Properties predicted by machine learning for possibly hypothetical materials (not simulated directly)

Calculations on Sr₃PbSc₂Nb₂O₁₂ in R3̄, #148 with ML-HSE06 yield a predicted energy gap of 3.8 eV.
Calculations on Hf₂Ti₄W₂C₄S₅ in P3m1, #156 with ML-r2SCAN yield a Drude plasma energy ħΩ_p of 2.5 eV.